Estimated by a model fitted to DFT

compound; theory; remark; result
I4/mmm TiAl3(112) on Cm ScAl3N4(010) [wurtzite (11-20)]; ML-predicted r²SCAN+rVV10; this method failed a lab check: work of separation; work per unit area to separate the interface into two free surfaces 2.12 J m⁻²
YB6(110)/YSi(010) interface; ML-predicted r²SCAN+rVV10; -; work per unit area to separate the interface into two free surfaces 2.81 J m⁻²
BeS(100)/RbF(100) interface; ML-predicted r²SCAN+rVV10; -; work per unit area to separate the interface into two free surfaces 0.82 J m⁻²
Pd2Si(11-21)/Ta2N(11-2-1) interface; ML-predicted r²SCAN+rVV10; -; work per unit area to separate the interface into two free surfaces 3.6 J m⁻²
Ag(111)/BaHfN2(001) interface; ML-predicted r²SCAN+rVV10; this method failed a lab check: work of separation; work per unit area to separate the interface into two free surfaces 0.85 J m⁻²
TlInSe2(100)/InSe(0001) (P-6m2) interface; ML-predicted r²SCAN+rVV10; -; work per unit area to separate the interface into two free surfaces 0.21 J m⁻²
Gd2BiO2(101)/TmMg(110) interface; ML-predicted r²SCAN+rVV10; -; work per unit area to separate the interface into two free surfaces 1.93 J m⁻²
TiRu(111)/cubic ZnS(111)A interface; ML-predicted r²SCAN+rVV10; this method failed a lab check: work of separation; work per unit area to separate the interface into two free surfaces 2.52 J m⁻²
Sr2Nb5O9(001)/CoAl(110) interface; ML-predicted r²SCAN+rVV10; -; work per unit area to separate the interface into two free surfaces 1.96 J m⁻²
Cr3C(011)/CaCO3(10-14) interface; ML-predicted r²SCAN+rVV10; this method failed a lab check: work of separation; work per unit area to separate the interface into two free surfaces 1.57 J m⁻²
Cu3Au(110)/ZrSi2(010) interface; ML-predicted r²SCAN+rVV10; -; work per unit area to separate the interface into two free surfaces 3.66 J m⁻²
ZrTe2(0001)/Y2BiO2(001) interface; ML-predicted r²SCAN+rVV10; -; work per unit area to separate the interface into two free surfaces 1.89 J m⁻²
Im-3m Na(100) on P63/mcm Y5Ge3(10-10); ML-predicted r²SCAN+rVV10; -; work per unit area to separate the interface into two free surfaces 0.83 J m⁻²
LaZn5(10-10)/HoS(100) interface; ML-predicted r²SCAN+rVV10; -; work per unit area to separate the interface into two free surfaces 1.48 J m⁻²
Si2N2O(010) (sinoite structure)/Ce(001) interface; ML-predicted r²SCAN+rVV10; this method failed its lab check; reversible work per unit area to separate the interface into two free surfaces 2.68 J m⁻²
CoPt(101)/YScO3(100) interface; ML-predicted r²SCAN+rVV10; this method failed a lab check: work of separation; work per unit area to separate the interface into two free surfaces 1.38 J m⁻²
IrO2(101) (rutile structure)/CoAl(110) interface; ML-predicted r²SCAN+rVV10; this method has passed no lab check, and failed one on pairs that react; reversible work per unit area to separate the interface into two free surfaces 3.57 J m⁻²
PtCoO2(0001)/ScSi(010) interface; ML-predicted r²SCAN+rVV10; -; work per unit area to separate the interface into two free surfaces 5.12 J m⁻²
I41md NbAs(001) on Im-3m Mo(100); ML-predicted r²SCAN+rVV10; -; work per unit area to separate the interface into two free surfaces 4.51 J m⁻²
HfH2(101)/tetragonal YSi2(001) interface; ML-predicted r²SCAN+rVV10; -; work per unit area to separate the interface into two free surfaces 2.28 J m⁻²
La(111) on Mo2C(101) (ζ-Fe2N structure); ML-predicted r²SCAN+rVV10; this method has passed no lab check, and failed one on pairs that react; reversible work per unit area to separate the interface into two free surfaces 3.22 J m⁻²
InN(10-10)/Ca3WO6(001) interface; ML-predicted r²SCAN+rVV10; -; work per unit area to separate the interface into two free surfaces 1.42 J m⁻²
DyH2(111)/SrHg(111) interface; ML-predicted r²SCAN+rVV10; -; work per unit area to separate the interface into two free surfaces 1.15 J m⁻²
Zn(0001) on IrO2(100) (rutile structure); ML-predicted r²SCAN+rVV10; this method has passed no lab check, and failed one on pairs that react; reversible work per unit area to separate the interface into two free surfaces 2.51 J m⁻²
Fm-3m Pd(111) on P-3m1 ZrTe2(0001); ML-predicted r²SCAN+rVV10; -; work per unit area to separate the interface into two free surfaces 1.37 J m⁻²
PdTe(10-10)/FeRh(110) interface; ML-predicted r²SCAN+rVV10; -; work per unit area to separate the interface into two free surfaces 2.15 J m⁻²
Co2MnSi(111)/Ag2BaGeS4(100) interface; ML-predicted r²SCAN+rVV10; this method failed a lab check: work of separation; work per unit area to separate the interface into two free surfaces 2.1 J m⁻²
TiAl(001)/CoB(110) interface; ML-predicted r²SCAN+rVV10; -; work per unit area to separate the interface into two free surfaces 5.73 J m⁻²
Fd-3m Si(111) on I4/mmm Sm2O2Te(101); ML-predicted r²SCAN+rVV10; -; work per unit area to separate the interface into two free surfaces 1.38 J m⁻²
SrIn2P2(0001)/V2O5(001) interface; ML-predicted r²SCAN+rVV10; -; work per unit area to separate the interface into two free surfaces 1.25 J m⁻²
MoB2(01−12) (rhombohedral MoB2 structure)/Sn(100) interface; ML-predicted r²SCAN+rVV10; this method has passed no lab check, and failed one on pairs that react; reversible work per unit area to separate the interface into two free surfaces 2.23 J m⁻²
Be(10-10)/YbIn(110) interface; ML-predicted r²SCAN+rVV10; -; work per unit area to separate the interface into two free surfaces 2.3 J m⁻²